Neural-network predictions for materials that may not exist

Cu2VO3 in R-3
functional: ML-DFT (r2SCAN)
formation energy: -1.49 eV per atom

tetragonal NpCsF in No. 129
functional: ML-HSE06+D3
formation energy: -1.79 eV per atom